Estimates for ideal, clean interfaces

La (001) on anti-CdI2-structured Nb2C (0001)
functional: surrogate r2SCAN+rVV10
remark: this method has passed no lab check, and failed one on pairs that react
work of separation (WoS): 2.9 J/m²

cubic LuRh2 (100) covered by orthorhombic Cr3C (011)
functional: surrogate r2SCAN+rVV10
work of interfacial separation: 4.3 J/m²

cubic LaS (100) covered by hexagonal MoP (10-10)
functional: surrogate r2SCAN+rVV10
work of interfacial separation: 2.2 J/m²

trigonal Ta2C (01-11) covered by hexagonal TaB2 (10-11)
functional: surrogate r2SCAN+rVV10
work of interfacial separation: 4 J/m²

cubic C (111) covered by trigonal ZrTe2 (0001)
functional: surrogate r2SCAN+rVV10
remark: this method failed a lab check: work of separation
work of interfacial separation: 1 J/m²

Fm-3m K2PtCl6(111) on P63/mmc MoTe2(0001)
functional: surrogate r2SCAN+rVV10
work of interfacial separation: 0.3 J/m²

orthorhombic Ti6Ge5 (010) covered by cubic ThTe (110)
functional: surrogate r2SCAN+rVV10
work of interfacial separation: 2.2 J/m²

trigonal SiO2 (01-11) covered by cubic Y2Ti2O7 (100)
functional: surrogate r2SCAN+rVV10
work of interfacial separation: 2.1 J/m²